Surrogate-model predictions

Formula; Space group; Case; Method; Remark; Result
monoclinic hafnium oxide; P2_1/c, no. 14; Be_Hf-Mg_Hf; ML-HSE06 hybrid DFT; shallow levels aren't counted; acceptor ionization energy (-/0) 1.44 eV
alumina (Al2O3); R-3c, no. 167; interstitial silicon diffusion, corundum, charge state -2; ML-r2SCAN meta-GGA; -; migration barrier 2.02 eV
4H-SiC; P63mc; Pt on C's site next to interstitial N; ML-estimated HSE06 hybrid DFT; shallow levels aren't counted; ε(2+/3+) − E_v 0.44 eV